Estimates from a network trained on simulations for possibly hypothetical materials (not first-principles results)

crystal & space group & theory & result \\
\hline
Ca$_{4}$Se$_{3}$Cl$_{2}$ & R-3m, #166 & ML-r2SCAN and r2SCAN+rVV10 & ε$_{∞}$ 4.02 \\
Re$_{2}$InCs$_{4}$NO$_{12}$ & Cm, #8 & ML-r²SCAN & ε$_{∞}$ 2.83 \\
LiCuCdGeS4 & I-4 & ML-HSE06 & ε$_{∞}$ 5.44 \\
Sc2As2O7 & Cm & ML-r²SCAN & ε$_{∞}$ 3.67 \\
Bi2SeS2 & R-3m & ML-HSE06 & ε$_{∞}$ 12.5 \\
YCsTe$_{2}$ & I-4, #82 & ML-r2SCAN and r2SCAN+rVV10 & ε$_{∞}$ 4.68 \\
Ca3(VO4)2 & R-3m & ML-HSE06, on the structure from r2SCAN & high-frequency dielectric constant (HSE06) 3.59 \\
C$_{22}$H$_{24}$N$_{2}$O$_{18}$ & P-1, #2 & ML-r²SCAN & ε$_{∞}$ (r2SCAN) 2.83 \\
C7H11NO3S & Cc & ML-r²SCAN & ε$_{∞}$ (r2SCAN) 2.53 \\
denningite-type MnCuTe$_{4}$O$_{10}$ & - & ML-HSE06 & ε$_{∞}$ 3.99 \\
CsEuCl3 & R3m & ML-r2SCAN and r2SCAN+rVV10 & ε$_{∞}$ 2.88 \\
SnK$_{2}$Si$_{3}$As$_{6}$ & C2/c, #15 & ML-HSE06 & ε$_{∞}$ 8.3 \\
SrTe$_{3}$O$_{8}$ & P4$_{2}$/m, #84 & ML-HSE06 & ε$_{∞}$ 4.38 \\
InZnAgSe$_{3}$ & I-42d, #122 & ML-r2SCAN and r2SCAN+rVV10 & ε$_{∞}$ 7.62 \\
Al$_{9}$Si$_{2}$O$_{19}$P & Cm, #8 & ML-HSE06 & ε$_{∞}$ 2.67 \\
Np$_{3}$YK$_{4}$S$_{8}$ & R-3m, #166 & ML-HSE06 & ε$_{∞}$ 5.15 \\
BeCd$_{4}$Se$_{5}$ & I-4, #82 & ML-r2SCAN and r2SCAN+rVV10 & ε$_{∞}$ 6.39 \\
C$_{2}$H$_{10}$Cl$_{2}$N$_{2}$O & P2$_{1}$/c, #14 & ML-HSE06 & ε$_{∞}$ 2.49 \\
CaMo$_{2}$O$_{11}$Se$_{2}$ & P-1, #2 & ML-HSE06 & ε$_{∞}$ 3.77 \\
W$_{6}$PbSr$_{3}$O$_{16}$ & P-43n, #218 & ML-r2SCAN+U and HSE06 & ε$_{∞}$ 6.33 \\
Nd2Ge2O7 & P21/c & ML-r²SCAN & ε$_{∞}$ 3.50 \\
RhCs$_{2}$Cl$_{2}$F$_{4}$ & I4/mmm, #139 & ML-r²SCAN & ε$_{∞}$ 2.76 \\
Co$_{3}$Pa$_{3}$Sb$_{4}$ & I-43d, #220 & ML-HSE06 & ε$_{∞}$ 27.2 \\
Gd$_{2}$O$_{4}$ & C2/m, #12 & ML-HSE06 & ε$_{∞}$ 3.85 \\